Within ML-r2SCAN+rVV10 with HSE06 band edges, a strontium sulfide (100) [Fm-3m]/hafnium oxide (001) [P42/nmc] heterostructure is found to have a valence band offset (SrS relative to HfO2) of 2.90 eV.

Interstitial Al (Al_i) in La3AlPo6 (#36) was studied in ML-HSE06 hybrid DFT (remark: further charges may be stable), where its acceptor ionization energy (0/-1) equals 1.35 eV.